| crystal | symmetry | system | method | remark | result |
|---|---|---|---|---|---|
| (2 0 1) MgInSi surface | Pnma | - | ML-DFT (r2SCAN) | - | surface energy 0.56 J/m² |
| amorphous Ga₀.₀₉Si₀.₂₈Te₀.₃Se₀.₃₃ | - | - | ML-r2SCAN+D3 | a learned potential made the glass | formation energy -0.20 eV/atom |
| SrAl₂Se₄ | I4̄2m | at 300 K | ML-r2SCAN+rVV10 | - | isotopically pure lattice thermal conductivity 3.11 W/(m K) |
| (0 1 0) pseudobrookite Sc₂TiO₅ surface | - | from the bulk band edges | ML-DFT (r2SCAN) | - | ionization potential 7.68 eV |
| (3 1 1) Zr₃Al₆Si surface | Cmmm | - | ML-DFT (PBEsol) | - | work function 4.13 eV |
| LaMgAsSe | R-3m | - | ML-r2SCAN+rVV10 | without LO-TO splitting | top optical phonon 271 cm⁻¹ |
| LiTaCo | P4/nmm | - | ML-DFT (r2SCAN) | - | estimated band gap 0.00 eV |
| LiCaP | P4/nmm | - | ML-DFT (r2SCAN) | - | electronic permittivity by r2SCAN 7.16 |
| ML BiOBr/CuZn(110) | - | - | ML-r2SCAN+rVV10 with HSE06 band edges | this method failed a lab check | electron barrier -0.25 eV |
| Ag₂IrCl₆ | R3̄ | - | ML-r2SCAN+rVV10 | - | estimated band gap 0.00 eV |
| CaNi₃Ga₂Sb₂O₁₂ | Pn3̄ | at 300 K | ML-DFT (r2SCAN) | - | isotopically pure lattice thermal conductivity 7.0 W/(m K) |
| MgAs₅Si₇ | Imm2 | - | ML-DFT (r2SCAN) | - | bulk modulus 59 GPa |
| Ba₃Sr₆La₆Al₆Os₄O₃₅ | Immm | - | ML-hybrid DFT (HSE06) | - | estimated band gap 0.89 eV |
| Zr₆Ta₂O₁₇ | Ima2 | temperature: 300 | ML-DFT (r2SCAN) | - | mean lattice thermal conductivity with one isotope of each element at 300 K by the Boltzmann equation in r2SCAN 3.19 W/(m K) |
| amorphous Hf61Al20Ti19 oxide | - | - | ML-r2SCAN+rVV10 | a learned potential made the glass | density 7.51 g/cm³ |
| BN(110) (zinc blende structure)–TiAl(101) interface | - | - | ML-r2SCAN+rVV10 | this method failed a lab check | work of separation 2.28 J/m² |
| cubic ScNiSb(110)/orthorhombic LaYO₃(100) interface | - | - | ML-r2SCAN+rVV10 with HSE06 band edges | - | valence offset (film less substrate) 3.77 eV |
| SrSnₓTi₁₋ₓO₃ (x = 0.5)/BaPtO₃ interface (substrate: SrZr₀.₂₅Ti₀.₇₅O₃(001)) | - | - | an ML model of a dielectric-dependent hybrid + spin-orbit coupling | this method failed a lab check | hole barrier from the first layer into the second -0.42 eV |
| 49.5PbO·29.5HfO2·15.8WO3·5.3La2O3 glass | - | - | ML-DFT (r2SCAN) | a learned potential made the glass | static dielectric constant 20.5 |
| Cd₂SeTe(001)/Hf₅Ge₃ interface | - | - | ML-r2SCAN with HSE06 band edges | this method failed a lab check | electron barrier -0.07 eV |
| C4H20FO4P | I41/a | - | ML-DFT (r2SCAN) | - | electronic permittivity by r2SCAN 2.16 |
| amorphous Pb₀.₅₁Ti₀.₂₈Ta₀.₂₁O₁.₅₉₅ | - | - | ML-r2SCAN+rVV10 | a learned potential made the glass | Young's modulus 49.4 GPa |
| Zn in hcp Co at 900 K | - | - | ML-DFT (r2SCAN) | - | free energy of segregation to grain boundaries -0.13 eV |
| La2CuAs4 | P-4m2 | - | ML-DFT (r2SCAN) | - | resistivity at 300 K 27.8 μΩ cm |